At the ML-DFT (r2SCAN) level, Fe3Si/BAs(001) shows an interface energy of 2.11 J/m².

At the ML-DFT (r2SCAN) level, Au/GaSb(110) shows an interface energy of 0.38 J/m².